Q: What does ML-r2SCAN give for a PdTi gate electrode on amorphous Al$_2$O$_3$ (remark: a learned potential made the glass; this method failed a lab check)?
A: The effective workfunction Φ$_{eff}$ is 4.0 eV.

Task: estimate the ML-r2SCAN result for NaPbBiO$_3$ (space group C2/m).
Answer: formation energy from the elements -1.3 eV per atom

Q: What does ML-r2SCAN give for Ti$_6$NiAlSb (space group I4cm)?
A: The estimated energy band gap is 0.0 eV.

Task: estimate the ML-r2SCAN result for Na2Pd3Sn5 (space group Cmc21).
Answer: K$_0$ 67 GPa